Estimated by a model fitted to DFT

| Compound | Symmetry | System | Functional | Result |
|---|---|---|---|---|
| 4H-silicon carbide | - | selenium substitutional on silicon adjacent to the nitrogen interstitial | ML-estimated HSE06 | binding energy of the complex (Fermi level at the conduction band minimum, positive means attraction) 0.93 eV |
| alpha-alumina | - | titanium substitutional on aluminum adjacent to the chromium interstitial | estimated HSE06 | binding energy of the complex (Ti_Al[+] + Cr_i[3+] → (Ti_Al–Cr_i)[4+], positive means attraction) -1.3 eV |
| monoclinic HfO2 | P21/c | Mg on Hf's site next to interstitial Ni | estimated HSE06 | binding energy of the complex (Mg_Hf[2-] + Ni_i[2+] → (Mg_Hf–Ni_i)[0], positive means attraction) 1.94 eV |